# Predictions of a model fitted to DFT for known or invented materials

Task: estimate the ML-DFT (r2SCAN) result for rhombohedral Ag$_{2}$GaCo$_{4}$ (space group R$\bar{3}$m).
Answer: formation energy 0.1 eV per atom